Surrogate-model predictions

[ML-estimated r2SCAN+rVV10] Fm-3m Pd(110) on I4/mmm Cs2HgO2(101) (remark: this method failed a lab check: work of separation): W_sep = 0.89 J/m²